NaSbO$_3$/SrSnO$_3$ heterojunction, (001) orientation, at the in-plane lattice constant of KTaO$_3$ by an ML model of a dielectric-dependent hybrid with spin–orbit coupling (remark: this method failed a lab check) -> VBO (first layer relative to the second layer) 0.06 eV
β-Al$_{0.75}$In$_{0.25}$GaO$_3$/β-Al$_{0.5}$In$_{0.25}$Ga$_{1.25}$O$_3$ heterojunction, (001) orientation, at the in-plane lattice constant of β-Ga$_2$O$_3$ by an ML model of a dielectric-dependent hybrid with spin–orbit coupling (remark: this method failed a lab check) -> VBO (first layer relative to the second layer) -0.09 eV
PbSnO$_3$/Ba$_{0.5}$Pb$_{0.5}$HfO$_3$ heterojunction, (001) orientation, at the in-plane lattice constant of SrTiO$_3$ by an ML model of a dielectric-dependent hybrid with spin–orbit coupling (remark: this method failed a lab check) -> VBO (first layer relative to the second layer) -0.05 eV
β-Al1.5In0.25Ga0.25O3/β-Sc0.5Lu0.5GaO3 on β-Ga2O3(−201) by an ML model of a dielectric-dependent hybrid with spin–orbit coupling (remark: this method failed a lab check) -> VBO (first layer relative to the second layer) -0.43 eV